melt-quenched amorphous P$_{26}$Se$_{74}$ (at.%) by ML-r2SCAN+rVV10 (remark: a learned potential made the glass) -> Young's modulus 14 GPa
melt-quenched amorphous (HfO$_{2}$)$_{0.7}$(BaO)$_{0.22}$(TiO$_{2}$)$_{0.08}$ by ML-r2SCAN+rVV10 (remark: a learned potential made the glass) -> Young's modulus 102 GPa
melt-quenched amorphous Zn$_{10}$Sb$_{44}$Te$_{46}$ (at.%) by ML-r2SCAN+rVV10 (remark: a learned potential made the glass) -> Young's modulus 25 GPa
a-Ni$_{41}$Fe$_{20}$B$_{24}$C$_{15}$ (at.%) by ML-r2SCAN meta-GGA (remark: a learned potential made the glass; the modulus is about 15% above a fully relaxed glass's) -> Young's modulus 169 GPa
melt-quenched amorphous (Ta$_{2}$O$_{5}$)$_{0.322}$(Bi$_{2}$O$_{3}$)$_{0.263}$(SrO)$_{0.305}$(Nb$_{2}$O$_{5}$)$_{0.11}$ by ML-r2SCAN+rVV10 (remark: a learned potential made the glass) -> Young's modulus 64 GPa
melt-quenched amorphous (Ta$_{2}$O$_{5}$)$_{0.754}$(GeO$_{2}$)$_{0.193}$(SiO$_{2}$)$_{0.053}$ by ML-r2SCAN+rVV10 (remark: a learned potential made the glass) -> Young's modulus 89 GPa
melt-quenched amorphous Ti$_{39}$Si$_{25}$Te$_{23}$S$_{13}$ (at.%) by ML-r2SCAN+rVV10 (remark: a learned potential made the glass) -> Young's modulus 68 GPa
amorphous Co53Ti21Al19W7 oxide by ML-r2SCAN+rVV10 (remark: a learned potential made the glass) -> Young's modulus 106 GPa
melt-quenched amorphous (BaO)$_{0.947}$(Sc$_{2}$O$_{3}$)$_{0.053}$ by ML-r2SCAN+rVV10 (remark: a learned potential made the glass) -> Young's modulus 39 GPa
a-Fe$_{65}$Ni$_{14}$Nb$_{13}$Co$_{8}$ (at.%) by ML-r2SCAN meta-GGA (remark: a learned potential made the glass; the modulus is about 15% above a fully relaxed glass's) -> Young's modulus 145 GPa
amorphous Sb42As16Se42 by ML-r2SCAN+rVV10 (remark: a learned potential made the glass) -> Young's modulus 22 GPa
melt-quenched amorphous (SiO$_{2}$)$_{0.708}$(Al$_{2}$O$_{3}$)$_{0.124}$(BaO)$_{0.169}$ by ML-r2SCAN+rVV10 (remark: a learned potential made the glass) -> Young's modulus 64 GPa
melt-quenched amorphous In$_{28}$Al$_{20}$Te$_{8}$Se$_{44}$ (at.%) by ML-r2SCAN+rVV10 (remark: a learned potential made the glass) -> Young's modulus 38 GPa
amorphous La54Si23Zr17Ta6 oxide by ML-r2SCAN+rVV10 (remark: a learned potential made the glass) -> Young's modulus 87 GPa
melt-quenched amorphous (Bi$_{2}$O$_{3}$)$_{0.923}$(WO$_{3}$)$_{0.077}$ by ML-r2SCAN+rVV10 (remark: a learned potential made the glass) -> Young's modulus 40 GPa
amorphous Sb33P16Te51 by ML-r2SCAN+rVV10 (remark: a learned potential made the glass) -> Young's modulus 22 GPa
melt-quenched amorphous Si$_{0.58}$B$_{0.42}$O$_{1.28}$N$_{0.34}$ by ML-r2SCAN+rVV10 (remark: a learned potential made the glass) -> Young's modulus 68 GPa
amorphous Te85Zn15 oxide by ML-r2SCAN+rVV10 (remark: a learned potential made the glass) -> Young's modulus 46 GPa
melt-quenched amorphous (La$_{2}$O$_{3}$)$_{0.349}$(Nb$_{2}$O$_{5}$)$_{0.238}$(TiO$_{2}$)$_{0.413}$ by ML-r2SCAN+rVV10 (remark: a learned potential made the glass) -> Young's modulus 86 GPa
melt-quenched amorphous Si$_{42}$N$_{31}$B$_{18}$C$_{9}$ (2.808 g/cc) by ML-r2SCAN+rVV10 (remark: a learned potential made the glass) -> Young's modulus 230 GPa
melt-quenched amorphous Si$_{0.52}$Y$_{0.41}$Al$_{0.07}$O$_{1.39}$N$_{0.25}$ by ML-r2SCAN+rVV10 (remark: a learned potential made the glass) -> Young's modulus 106 GPa
melt-quenched amorphous (SnO$_{2}$)$_{0.684}$(Na$_{2}$O)$_{0.316}$ by ML-r2SCAN+rVV10 (remark: a learned potential made the glass) -> Young's modulus 76 GPa
amorphous Zr43Ta32Hf25 oxide by ML-r2SCAN+rVV10 (remark: a learned potential made the glass) -> Young's modulus 125 GPa
melt-quenched amorphous (SiO$_{2}$)$_{0.75}$(B$_{2}$O$_{3}$)$_{0.119}$(Li$_{2}$O)$_{0.069}$(P$_{2}$O$_{5}$)$_{0.063}$ by ML-r2SCAN+rVV10 (remark: a learned potential made the glass) -> Young's modulus 54 GPa
amorphous Al54Si30Sc16 oxynitride with 50% N by ML-r2SCAN+rVV10 (remark: a learned potential made the glass) -> Young's modulus 176 GPa
amorphous Sn48Ge21In18Zn13 oxide by ML-r2SCAN+rVV10 (remark: a learned potential made the glass) -> Young's modulus 109 GPa
amorphous Al70Si17B13 oxide by ML-r2SCAN+rVV10 (remark: a learned potential made the glass) -> Young's modulus 122 GPa
melt-quenched amorphous Nb$_{43}$Ge$_{30}$S$_{27}$ (at.%) by ML-r2SCAN+rVV10 (remark: a learned potential made the glass) -> Young's modulus 106 GPa
melt-quenched amorphous (P$_{2}$O$_{5}$)$_{0.667}$(CaO)$_{0.333}$ by ML-r2SCAN+rVV10 (remark: a learned potential made the glass) -> Young's modulus 50 GPa
a-Fe$_{73}$Ge$_{8}$B$_{19}$ (at.%) by ML-r2SCAN meta-GGA (remark: a learned potential made the glass; the modulus is about 15% above a fully relaxed glass's) -> Young's modulus 161 GPa
melt-quenched amorphous Al$_{0.79}$Hf$_{0.11}$Si$_{0.1}$O$_{1.05}$N$_{0.37}$ by ML-r2SCAN+rVV10 (remark: a learned potential made the glass) -> Young's modulus 172 GPa
melt-quenched amorphous (TiO$_{2}$)$_{0.718}$(La$_{2}$O$_{3}$)$_{0.231}$(Ta$_{2}$O$_{5}$)$_{0.051}$ by ML-r2SCAN+rVV10 (remark: a learned potential made the glass) -> Young's modulus 100 GPa